At the ML-HSE06 with spin–orbit coupling level, AlAs0.0625P0.9375/In0.9375Al0.0625As0.75Sb0.25 on In0.125Al0.875As(110) shows an estimated energy gap of AlAs<sub>0.0625</sub>P<sub>0.9375</sub> of 1.84 eV. According to ML-HSE06 with spin–orbit coupling, the GaP/Al<sub>x</sub>Ga<sub>1−x</sub>P (x = 0.25) heterojunction, pseudomorphic on GaAs(001) has an estimated energy gap of GaP of 1.52 eV. According to ML-HSE06 with spin–orbit coupling, the ZnTe/Zn<sub>0.0625</sub>Mg<sub>0.9375</sub>S<sub>0.4375</sub>Te<sub>0.5625</sub> heterojunction, pseudomorphic on ZnTe(001) has an estimated energy gap of ZnTe of 1.99 eV. At the ML-HSE06 with spin–orbit coupling level, the Si<sub>1−x</sub>Ge<sub>x</sub> (x = 0.875)/Si<sub>1−x</sub>Ge<sub>x</sub> (x = 0.6875) heterojunction, pseudomorphic on Si<sub>0.25</sub>Ge<sub>0.75</sub>(001) shows an estimated energy gap of Si<sub>0.125</sub>Ge<sub>0.875</sub> of 0.84 eV. At the ML-HSE06 with spin–orbit coupling level, AlAs0.5625P0.4375/In0.5625Al0.4375P on GaSb(001) shows an estimated energy gap of AlAs<sub>0.5625</sub>P<sub>0.4375</sub> of 0.86 eV. At the ML-HSE06 with spin–orbit coupling level, In0.25Ga0.75As/In0.25Al0.75As0.875Sb0.125 on In0.1875Ga0.8125As(110) shows an estimated energy gap of In<sub>0.25</sub>Ga<sub>0.75</sub>As of 0.92 eV. At the ML-HSE06 with spin–orbit coupling level, the InAs/Hg<sub>x</sub>Cd<sub>1−x</sub>Se (x = 0.0625) heterojunction, pseudomorphic on GaSb(001) shows an estimated energy gap of InAs of 0.273 eV. At the ML-HSE06 with spin–orbit coupling level, the Zn<sub>0.25</sub>Mg<sub>0.75</sub>S<sub>0.4375</sub>Te<sub>0.5625</sub>/Zn<sub>0.375</sub>Cd<sub>0.25</sub>Mg<sub>0.375</sub>Se heterojunction, pseudomorphic on GaSb(001) shows an estimated energy gap of Zn<sub>0.25</sub>Mg<sub>0.75</sub>S<sub>0.4375</sub>Te<sub>0.5625</sub> of 2.55 eV. At the ML-HSE06 with spin–orbit coupling level, Si0.375Ge0.625/Si0.75Ge0.25 on Si(110) shows an estimated energy gap of Si<sub>0.375</sub>Ge<sub>0.625</sub> of 0.56 eV. According to ML-HSE06 with spin–orbit coupling, the In<sub>0.4375</sub>Al<sub>0.25</sub>Ga<sub>0.3125</sub>As<sub>0.4375</sub>Sb<sub>0.5625</sub>/In<sub>0.1875</sub>Ga<sub>0.8125</sub>As<sub>0.25</sub>Sb<sub>0.75</sub> heterojunction, pseudomorphic on In<sub>0.5</sub>Al<sub>0.5</sub>As(001) has an estimated energy gap of In<sub>0.4375</sub>Al<sub>0.25</sub>Ga<sub>0.3125</sub>As<sub>0.4375</sub>Sb<sub>0.5625</sub> of 0.73 eV. At the ML-HSE06 with spin–orbit coupling level, the GaAs<sub>1−x</sub>P<sub>x</sub> (x = 0.75)/GaAs<sub>0.375</sub>P<sub>0.3125</sub>Sb<sub>0.3125</sub> heterojunction, pseudomorphic on AlP(001) shows an estimated energy gap of GaAs<sub>0.25</sub>P<sub>0.75</sub> of 2.07 eV. According to ML-HSE06 with spin–orbit coupling, the In<sub>x</sub>Ga<sub>1−x</sub>As (x = 0.4375)/In<sub>x</sub>Ga<sub>1−x</sub>P (x = 0.875) heterojunction, pseudomorphic on GaP<sub>0.375</sub>Sb<sub>0.625</sub>(001) has an estimated energy gap of In<sub>0.4375</sub>Ga<sub>0.5625</sub>As of 0.66 eV. At the ML-HSE06 with spin–orbit coupling level, the Cd<sub>x</sub>Mg<sub>1−x</sub>Se (x = 0.9375)/Al<sub>x</sub>Ga<sub>1−x</sub>Sb (x = 0.8125) heterojunction, pseudomorphic on GaSb(110) shows an estimated energy gap of Cd<sub>0.9375</sub>Mg<sub>0.0625</sub>Se of 1.50 eV. According to ML-HSE06 with spin–orbit coupling, the AlAs<sub>1−x</sub>P<sub>x</sub> (x = 0.375)/CdS heterojunction, pseudomorphic on In<sub>0.375</sub>Al<sub>0.625</sub>As(001) has an estimated energy gap of AlAs<sub>0.625</sub>P<sub>0.375</sub> of 1.69 eV. At the ML-HSE06 with spin–orbit coupling level, the In<sub>0.1875</sub>Al<sub>0.3125</sub>Ga<sub>0.5</sub>N/In<sub>0.0625</sub>Al<sub>0.5</sub>Ga<sub>0.4375</sub>N heterojunction, pseudomorphic on GaN(10−10) shows an estimated energy gap of In<sub>0.1875</sub>Al<sub>0.3125</sub>Ga<sub>0.5</sub>N of 3.15 eV. According to ML-HSE06 with spin–orbit coupling, Si0.09375Ge0.90625/Al0.5Ga0.5As0.4375P0.5625 on GaAs(001) has an estimated energy gap of Si<sub>0.09375</sub>Ge<sub>0.90625</sub> of 0.80 eV.